Machine-learning estimates, not calculations

## sinoite (Si2N2O), Zr_Si-P_Si pair
ML-HSE06 results
remark: shallow levels aren't counted
(-/3-) level relative to the valence band maximum: 5.99 eV

## wurtzite GaN in P63mc, rhenium–vacancy pair moving on the gallium sublattice, singly positive
surrogate r2SCAN results
migration barrier: 2.99 eV

## bixbyite Y2O3, Y_i-Ga_Y pair
surrogate HSE06 results
Eb (Ga_Y^× + Y_i^••• -> (Ga_Y–Y_i)^•••, positive means attraction): 1.1 eV

## diamond cubic Si, Cl_i-Pt_Si pair
ML-estimated HSE06 results
Eb (Pt_Si′ + Cl_i^× -> (Pt_Si–Cl_i)′, positive means attraction): 1.37 eV